Surrogate-model predictions for real and hypothetical materials (not calculations)

amorphous MgBOxNy (Mg:B = 73:27, O:N = 56:44)
functional: ML-DFT-r2SCAN
remark: a learned potential made the glass
static relative permittivity ε$_{r}$: 9

amorphous In64Ga36 oxide
functional: ML-DFT-r2SCAN
remark: a learned potential made the glass
static relative permittivity ε$_{r}$: 15

P63/mmc WS2(0001) on P-421m BaTe3(100)
functional: ML-r²SCAN+rVV10
remark: this method failed a lab check
work per unit area to separate the interface into two free surfaces: 0.2 J/m2

cubic CsH(110)/tetragonal AgAlS$_{2}$(101) stack
functional: ML-r²SCAN+rVV10 with HSE06 band edges
valence-band edge of CsH above that of AgAlS$_{2}$: 0.8 eV

Sr4TiSn3Si4O20 [P-1]
functional: ML-DFT-r2SCAN
hole effective mass m$_{p}$*: 6 m_0

B1 Mg1 Ni1 Rh2 (1 1 2) [P4/mmm]
functional: ML-RPBE
RPBE-calculated sulfur adsorption energy ΔE_S*: -2.1 eV

Co5 Mo1 Zr6 [Cmmm]
functional: ML-DFT-r2SCAN
compression modulus: 138 GPa

Sc1 Se2 [Pnnm], chlorine substituting for selenium (Cl$_{Se}$), optimal growth conditions for forming the defect
functional: ML-r²SCAN with HSE06 band edges
remark: further charges may be stable
defect formation enthalpy with the Fermi energy at midgap: 0.9 eV

BaEuAsBr [R3m]
functional: ML-r²SCAN+rVV10
ΔE$_{f}$: -1.9 eV/atom

Cu5 Ni2 Sc2 Ta9 [R3m]
functional: ML-DFT-r2SCAN
compression modulus: 169 GPa

Ge1 Mg2 Rh3 [P-3m1]
functional: ML-DFT-r2SCAN
intraband plasma frequency: 4.7 eV

In3Ga3W2N10 [P21]
functional: ML-DFT-HSE06
predicted VBM–CBM gap: 2.8 eV

a-Hf$_{0.6}$Nd$_{0.4}$O$_{1.8}$/InP interface
functional: ML-r²SCAN with hybrid band edges, after melting in r²SCAN
remark: this method failed a lab check; 4f levels left out
conduction band offset (Hf$_{0.6}$Nd$_{0.4}$O$_{1.8}$ relative to InP): 2.6 eV

La4 S3 Sb1 [P6$_{3}$/mmc], neutral sulfur vacancy (V$_{S}$), S-rich growth conditions
functional: ML-DFT-r2SCAN
formation energy E$_{f}$: 5.1 eV

Ag1 Cd8 Mg2 (1 0 2) [P4/mmm]
functional: ML-DFT-r2SCAN
surface energy per unit area: 0.6 J/m2

amorphous Al$_{0.65}$Hf$_{0.35}$O$_{1.55}$N$_{0.08}$
functional: ML-r²SCAN+rVV10
remark: a learned potential made the glass
formation energy relative to the pure elements: -3.3 eV/atom

Ag1 As1 In2 S2 [I-4m2], fluorine substituting for sulfur (F$_{S}$)
functional: ML-r²SCAN+rVV10 with HSE06 band edges
remark: further charges may be stable
(1+/0) level relative to the valence band maximum: 0.8 eV

Ga1 In1 Te3 [Cc], tellurium-on-gallium antisite (Te$_{Ga}$)
functional: ML-r²SCAN+rVV10 with HSE06 band edges
remark: further charges may be stable
(0/1-) level relative to the valence band maximum: 0.5 eV

In2 Y3 Zn4 [C2/m]
functional: ML-r²SCAN, quasi-harmonic to first order
r²SCAN orientation-averaged coefficient of linear thermal expansion at room temperature: 14 ppm/°C

Al1 N2 Y1 (0001) [P-3]
functional: ML-r²SCAN+rVV10
IP: 3.8 eV

N3 W1 Y1 [C2/c]
functional: ML-DFT-r2SCAN
ΔE$_{f}$: -1.2 eV/atom

Fe(110) on top of rock salt-structured BaO(001)
functional: ML-r²SCAN+rVV10 with HSE06 band edges
E$_{c}$ − E$_{F}$ at the interface: 0.7 eV

Ta2Nb7Cr3Ge3B4 [C2/m], Ta migration by the vacancy mechanism, path: the easiest
functional: ML-r²SCAN on a learned potential's paths
migration energy ΔE$_{m}$: 3.6 eV

SrCaTlBiO6 [P-3]
functional: ML-DFT-r2SCAN
static relative permittivity: 16

Ag1 Al1 Be1 Cd1 S4 [I-4], T/K = 300
functional: ML-r²SCAN+rVV10
lattice contribution to thermal conductivity in the isotopically pure limit: 3 W/(m K)

amorphous B$_{31}$C$_{23}$H$_{37}$N$_{9}$ (ρ = 1.783 g/cm³)
functional: ML-DFT-r2SCAN
remark: a learned potential made the glass
static relative permittivity ε$_{r}$: 6.1

S5 Si2 [P-1]
functional: ML-r²SCAN and r²SCAN+rVV10
static relative permittivity: 5.5

Al2 Ba2 Ge1 Mn1 Si2 [P3m1]
functional: ML-DFT-r2SCAN
ΔE$_{f}$: -0.4 eV/atom

C2/c Cu6Sn5(100) on P3121 Te(10-10)
functional: ML-r²SCAN+rVV10 with HSE06 band edges
remark: this method failed a lab check
E$_{c}$ − E$_{F}$ at the interface: 0.3 eV

GeSb [C2/m]
functional: ML-r²SCAN+rVV10
conduction-band effective mass: 0.19 m_0

Ga1 Mg3 Pd2 Y3 [P-62m]
functional: ML-DFT-r2SCAN
ΔE$_{f}$: -0.6 eV/atom

In2 Ir1 O6 V1 [R3]
functional: ML-r²SCAN+U
ΔE$_{f}$: -1.7 eV/atom